Output of a DFT surrogate for materials that may not exist

1. Ba6Sb3O in Cmc21: ML-r²SCAN+rVV10 ΔHf -1.47 eV atom⁻¹
2. CaMgNi in P-62m: ML-DFT-r2SCAN ΔHf -0.05 eV atom⁻¹
3. Li7CrGeAsO3 in P4/nmm: ML-DFT-r2SCAN ΔHf -1.49 eV atom⁻¹
4. SnSeO5 in P21/c: ML-DFT-r2SCAN ΔHf -1.04 eV atom⁻¹